{"compound": "aluminum tantalate (001) [Pbcn] on top of RbHoO2(10-14) [R-3m]", "method": "ML-r2SCAN+rVV10", "shortest film–substrate distance [Å]": 1.86}
{"compound": "NaInAsH", "space_group": "P63mc, no. 186", "method": "ML-r2SCAN shifted to the HSE06 gap", "Δn(589 nm)": 0.70}